Surrogate-model predictions

| Crystal | Symmetry | System | Method | Result |
|---|---|---|---|---|
| 4H-SiC | - | nearest-neighbour configuration of an extra Na atom between lattice sites and the F_i defect | ML-HSE06 | binding energy (positive if they attract) (F_i(+1) + Na_i(+1) → F_i–Na_i(+2)) 0.13 eV |
| monoclinic HfO2 | - | C on Hf's site next to F on O's site | estimated HSE06 | binding energy (positive if they attract) (C_Hf(-4) + F_O(+1) → C_Hf–F_O(-3)) 1.76 eV |
| wurtzite GaN | P63mc | complex of substitutional Sn on the Ga site and a single Li atom replacing Ga at nearest-neighbour separation | ML-HSE06 | energy lowering upon pairing, Li_Ga(0) + Sn_Ga(+1) → Li_Ga–Sn_Ga(+1) 0.26 eV |
| c-BN | - | nearest-neighbour pair of the C-on-N substitution and the Ta-on-B substitution | surrogate HSE06 | binding energy of the 0 complex 1.14 eV |
| β-gallia | C2/m | defect pair of zirconium replacing gallium and a vanadium interstitial | ML-estimated HSE | complex binding energy (positive = bound) for Zr_Ga• + vanadium_i• -> (Zr_Ga–vanadium_i)•• -0.33 eV |